Machine-learning estimates, not calculations

When Cmcm CaAg(111) on Pnma BaSi2O5(100) is calculated with estimated r2SCAN+rVV10 (remark: this method failed a lab check: work of separation), the work of separation is 0.85 J/m2.

We ran estimated r2SCAN+rVV10 on trigonal Co2AlSi2(01-11) with a delafossite PtCoO2(0001) overlayer and found that its work of separation is 5.26 J/m2.

When trigonal Ge2Sb2Te5(0001) with an AlB2-type YSi2(10-11) overlayer is calculated with estimated r2SCAN+rVV10 (remark: this method failed a lab check: work of separation), the work of separation is 0.53 J/m2.

We ran estimated r2SCAN+rVV10 on Sb(0001) on CaWO4(112) (scheelite structure) (remark: this method failed a lab check: a work of adhesion's change between two substrates) and found that its work of separation is 0.33 J/m2.

When Cmcm SrSn(001) on C2/m Lu2Si2O7(010) is calculated with estimated r2SCAN+rVV10 (remark: this method failed a lab check: work of separation), the work of separation is 1.05 J/m2.

We ran estimated r2SCAN+rVV10 on P213 CoSi(100) on Pm-3m TiIr3(100) and found that its work of separation is 4.56 J/m2.

When bcc Ta(100) with a hexagonal Ti2InN(10-10) overlayer is calculated with estimated r2SCAN+rVV10, the work of separation is 2.44 J/m2.

When hexagonal GaS(0001) with a rhombohedral LaCuO2(11-20) overlayer is calculated with estimated r2SCAN+rVV10, the work of separation is 0.35 J/m2.